{"compound": "S-doped Al at 800 K", "method": "ML-DFT (r2SCAN)", "free energy of grain boundary segregation [eV]": -1.03}
{"compound": "Ba-doped Pt at 600 K", "method": "ML-DFT (r2SCAN)", "free energy of grain boundary segregation [eV]": -1.96}
{"compound": "Se in Rh at 750 K", "method": "ML-DFT (r2SCAN)", "free energy of grain boundary segregation [eV]": -1.09}
{"compound": "Br-doped Ir at 800 K", "method": "ML-DFT (r2SCAN)", "free energy of grain boundary segregation [eV]": -1.74}